crystal	symmetry	theory	remark	result
TaSn2/AlP(001) contact	-	ML-r2SCAN with HSE06 band edges	this method failed a lab check	Schottky barrier to the conduction band 0.77 eV
SnSc4Te6	Cmmm	ML-DFT-r2SCAN	-	plasma energy 2.03 eV
Ca3MoO6	P-1	ML-DFT-r2SCAN	without LO-TO splitting	ω_max(Γ) 799 cm^-1
Si18Se5S48Sb29 glass	-	an ML model of a learned potential	-	mass density ρm 3.25 g/cm³